# Approximate values from a learned model (not calculations)

ML-r²SCAN run on PdPH (space group Cm) finished: enthalpy of formation = -0.22 eV per atom
ML-r²SCAN run on rhombohedral Sn16PoS31 (space group R3m) finished: enthalpy of formation = -0.46 eV per atom
ML-r2SCAN+rVV10 run on single-layer ZrSe2 contacted by Tl(0001) finished: unrelaxed work of separation W_sep = 0.62 J/m2
ML-HSE06+SOC run on interface of InxGa1−xP (x = 0.125) with Al0.875Ga0.125As0.625Sb0.375 on a (001) In0.5Ga0.5P substrate (remark: this method failed a lab check) finished: band offset VBM(first layer) − VBM(second layer) = -0.49 eV
ML-r²SCAN run on orthorhombic Sc2ZnGa2 (space group Cmcm) finished: shear elastic modulus = 53 GPa
ML-r²SCAN run on cubic Ag7Fe (space group Fm-3m) finished: shear elastic modulus = 31.7 GPa
ML-r²SCAN run on monoclinic Ni2Pt3 (space group C2/c), neutral V_Ni defect, Ni-rich regime finished: defect formation enthalpy ΔH_f = 1.13 eV
ML-r2SCAN with HSE06's shift run on amorphous Ge16S84 (at.%) (remark: a learned potential made the glass; this method failed a lab check) finished: predicted optical band gap (Tauc) = 2.44 eV
ML-r2SCAN+rVV10 run on K19Fe3Au2I21Cl8 (space group Cc), (110) surface finished: surface energy per unit area = 0.20 J/m2
ML-r2SCAN+U and PBEsol+U run on orthorhombic AgPdCrO4 (space group Imma) finished: optical permittivity ε_opt = 12.6
an ML model of a learned potential run on amorphous (SiO2)0.592(Al2O3)0.289(Y2O3)0.12 finished: density = 3.00 g/cc
ML-r2SCAN+rVV10 run on BaSb2O6(10-11) (P-31m) on top of SnO2(101) (P42/mnm) (remark: this method failed a lab check) finished: work of separation W_sep = 1.51 J/m2
ML-r2SCAN+rVV10 with HSE06 band edges run on BiVO4(010) (Pbcn) covered by SrBi2Ta2O9(100) (Cmc21) finished: band offset VBM(film) − VBM(substrate) = -0.15 eV
ML-r2SCAN with HSE06's shift run on amorphous La73Ti20Si7 oxide (remark: a learned potential made the glass; this method failed a lab check) finished: predicted optical band gap (Tauc) = 4.73 eV
ML-r²SCAN run on K2Cr2O7 (space group P-1) finished: static ε_r = 6.40
ML-r2SCAN+rVV10 with HSE06 band edges run on Ag(100) (Fm-3m)/KHoS2(10-11) (R-3m) Schottky contact (remark: this method failed a lab check; 4f levels left out) finished: electron Schottky barrier = 0.79 eV
ML-RPBE run on orthorhombic YbFeB4 (010) surface (space group Pbam) finished: RPBE ΔE_ads(*N) = -1.11 eV
ML-r2SCAN with HSE06's shift run on amorphous Ta66Nb15Ga12B7 oxide (remark: a learned potential made the glass; this method failed a lab check) finished: predicted optical band gap (Tauc) = 4.52 eV
ML-r²SCAN run on melt-quenched amorphous SiO2-Y2O3-MgO (19.8 mol% Y2O3 and 15.6 mol% MgO, balance SiO2) (remark: a learned potential made the glass) finished: predicted E_g (with band tails) = 4.62 eV
ML-r2SCAN+rVV10 run on hexagonal Li5Hg3Cl12 (space group P-62m) finished: predicted bandgap energy = 0.00 eV
ML-r²SCAN run on tetragonal Li2PaNpN4 (space group I4/m) finished: enthalpy of formation = -1.41 eV per atom
ML-r²SCAN run on ZnGa2GeCl4 (space group I-42m), (110) surface, from the bulk band edges finished: valence band maximum below the vacuum level = 5.87 eV
ML-HSE06 run on triclinic LiAu5Si (space group P1) finished: predicted bandgap energy = 0.00 eV
ML-HSE06 run on amorphous (SiO2)0.718(Ta2O5)0.224(Sc2O3)0.058 (remark: a learned potential made the glass) finished: predicted E_g (with band tails) = 5.12 eV
ML-RPBE run on orthorhombic Ag4Ge3Te5 (010) surface (space group Pca21) finished: RPBE ΔE_ads(*O) = 1.48 eV
ML-r²SCAN run on orthorhombic RbTlSO4 (space group Cmcm) finished: r2SCAN-calculated ε_inf = 2.86
ML-DD-RSH-CAM with spin-orbit coupling run on rhombohedral Ba2Mg6MnCd3As8 (space group R3m) finished: predicted bandgap energy = 1.45 eV
ML-r2SCAN+rVV10 run on tetragonal ZrIrTe (space group P4/nmm) finished: predicted bandgap energy = 0.00 eV
ML-r²SCAN run on orthorhombic CaBi2O5 (011) surface (space group Pbca) finished: surface energy per unit area = 0.68 J/m2
ML-r²SCAN run on orthorhombic In2OCl4 (space group Pmc21) finished: predicted bandgap energy = 2.82 eV
ML-r²SCAN run on hexagonal Hf2SeBr2 (space group P63/mmc) finished: shear elastic modulus = 19.3 GPa
ML-r2SCAN+rVV10, without spin-orbit coupling, over all directions run on tetragonal RhTaO4 (space group I41md) finished: CBM effective mass = 1.80 m_0